A fitted model's guesses for possibly hypothetical materials:

We ran ML-r²SCAN+rVV10 on SnO<sub>2</sub>–In<sub>2</sub>O<sub>3</sub>–Al<sub>2</sub>O<sub>3</sub> glass (78.8 mol% SnO<sub>2</sub>, 16.4 mol% In<sub>2</sub>O<sub>3</sub>, 4.8 mol% Al<sub>2</sub>O<sub>3</sub>) (remark: a learned potential made the glass) and found that its density is 6.48 g/cm³. We ran ML-r²SCAN+rVV10 on amorphous As51Se33S16 (remark: a learned potential made the glass) and found that its density is 4.13 g/cm³. We ran ML-DFT (r2SCAN) on P<sub>64</sub>N<sub>36</sub> glass (at.%) (remark: a learned potential made the glass) and found that its density is 3.08 g/cm³. When Ta<sub>2</sub>O<sub>5</sub>–WO<sub>3</sub>–La<sub>2</sub>O<sub>3</sub> glass (44.1 mol% Ta<sub>2</sub>O<sub>5</sub>, 42.5 mol% WO<sub>3</sub>, 13.4 mol% La<sub>2</sub>O<sub>3</sub>) is calculated with ML-r²SCAN+rVV10 (remark: a learned potential made the glass), the density is 6.78 g/cm³.